{"compound": "Ir in Al at 700 K", "method": "ML-DFT-r2SCAN", "Gibbs free energy of grain boundary segregation [eV]": -0.62}